Learned estimates of DFT results (not first-principles results):

Co(0001) on TiO2(100) (rutile structure) / ML-r²SCAN+rVV10 (remark: this method failed a lab check) / interfacial work of separation: 1.08 J/m²
FeB-type TiSi(001)–Sr(111) interface / ML-r²SCAN+rVV10 (remark: this method failed a lab check) / interfacial work of separation: 1.57 J/m²
Al2O3(11−20) (corundum type)–La(111) interface / ML-r²SCAN+rVV10 (remark: this method failed a lab check) / interfacial work of separation: 1.77 J/m²
fluorite-type PbF2(111)–Sr(001) interface / ML-r²SCAN+rVV10 (remark: this method failed a lab check) / interfacial work of separation: 1.53 J/m²
trigonal boria-type B2O3(01−11)–Fe(110) interface / ML-r²SCAN+rVV10 (remark: this method failed a lab check) / interfacial work of separation: 0.71 J/m²
antifluorite-type Li2O(111)–CuZn(110) interface / ML-r²SCAN+rVV10 (remark: this method failed a lab check) / interfacial work of separation: 0.53 J/m²
CrB-type TaB(101)–TiN(001) interface / ML-r²SCAN+rVV10 (remark: this method failed a lab check) / interfacial work of separation: 2.51 J/m²
fluorite-type CaF2(111)–NiAl(110) interface / ML-r²SCAN+rVV10 (remark: this method failed a lab check) / interfacial work of separation: 0.44 J/m²
rock salt-type BaO(001)–Co(0001) interface / ML-r²SCAN+rVV10 (remark: this method failed a lab check) / interfacial work of separation: 0.97 J/m²
Fe2P-type Pd2Si(11−21)–Au(111) interface / ML-r²SCAN+rVV10 (remark: this method failed a lab check) / interfacial work of separation: 2.47 J/m²
W(110) on TiSi(001) (FeB structure) / ML-r²SCAN+rVV10 (remark: this method failed a lab check) / interfacial work of separation: 4.32 J/m²
Co(0001) on TiSi2(001) (C49 structure) / ML-r²SCAN+rVV10 (remark: this method failed a lab check) / interfacial work of separation: 3.97 J/m²
tugarinovite-type MoO2(−101)–Ni(001) interface / ML-r²SCAN+rVV10 (remark: this method failed a lab check) / interfacial work of separation: 2.21 J/m²
delafossite-type PdCoO2(01−12)–Hf(0001) interface / ML-r²SCAN+rVV10 (remark: this method failed a lab check) / interfacial work of separation: 4.83 J/m²
Nb(110) on NbN(110) (rock salt structure) / ML-r²SCAN+rVV10 (remark: this method failed a lab check) / interfacial work of separation: 4.22 J/m²
β-YF3-type YF3(111)–Pt3Sn(111) interface / ML-r²SCAN+rVV10 (remark: this method failed a lab check) / interfacial work of separation: 0.56 J/m²
ThH2-type Pt2Si(101)–Ni(111) interface / ML-r²SCAN+rVV10 (remark: this method failed a lab check) / interfacial work of separation: 3.22 J/m²
TiN(001) on Al2O3(0001) (corundum structure) / ML-r²SCAN+rVV10 (remark: this method failed a lab check) / interfacial work of separation: 1.09 J/m²
MnP-type PtSi(111)–Sb(0001) interface / ML-r²SCAN+rVV10 (remark: this method failed a lab check) / interfacial work of separation: 1.01 J/m²
rutile-type MgF2(110)–Mg(0001) interface / ML-r²SCAN+rVV10 (remark: this method failed a lab check) / interfacial work of separation: 0.55 J/m²
In2O3(110) (bixbyite type)–AgMg(110) interface / ML-r²SCAN+rVV10 (remark: this method failed a lab check) / interfacial work of separation: 1.81 J/m²
wurtzite-type ZnO(10−10)–La(001) interface / ML-r²SCAN+rVV10 (remark: this method failed a lab check) / interfacial work of separation: 2.39 J/m²
V(110) on Ta2Si(112) (CuAl2 structure) / ML-r²SCAN+rVV10 (remark: this method failed a lab check) / interfacial work of separation: 4.68 J/m²
α-MoB-type MoB(110)–Cu(111) interface / ML-r²SCAN+rVV10 (remark: this method failed a lab check) / interfacial work of separation: 3.41 J/m²